Surrogate-model predictions

Within ML-estimated r2SCAN, the +1 state of Au interstitial in HfO2 (monoclinic) is found to have a migration barrier of 2.34 eV.
Within ML-HSE06, In on Ga's site next to a vacancy of N in wurtzite GaN (remark: shallow levels aren't counted) is found to have a +1/0 thermodynamic level (from VBM) of 2.9 eV.
Cu at an interstitial site paired with C at a site normally held by Al at nearest-neighbour distance in alpha-Al2O3 was studied in estimated HSE06 (remark: shallow levels aren't counted), where its thermodynamic 0/-2 level above the valence band equals 5.49 eV.
Within surrogate HSE06, Pd on Si's site next to interstitial Cl in diamond cubic Si (space group Fd-3m) (remark: shallow levels aren't counted) is found to have a transition level above valence band (0/-1) of 0.98 eV.
Within surrogate HSE06, the V_Ga-V_Ga pair in β-Ga2O3 (space group C2/m) is found to have a binding energy in the neutral charge state of 1.65 eV.
Within estimated HSE06, one Hf atom in place of a host C atom paired with one Cl atom in place of a host C atom at nearest-neighbour distance in 4H-SiC (space group P63mc) is found to have an energy released by the reaction Cl_C(+2) + Hf_C(0) → Cl_C–Hf_C(+2) of 0.52 eV.
Within surrogate HSE06, a single Zn atom replacing Zr adjacent to the N-on-O substitution in monoclinic ZrO2 is found to have a binding energy (positive if they attract) (Fermi level at the conduction band's bottom) of -0.44 eV.
Interstitial Be immediately neighbouring a single Mn interstitial in rutile SnO2 (space group P42/mnm) was studied in ML-estimated HSE06, where its binding energy for Be_i(+2) + Mn_i(0) → Be_i–Mn_i(+2) equals 0.39 eV.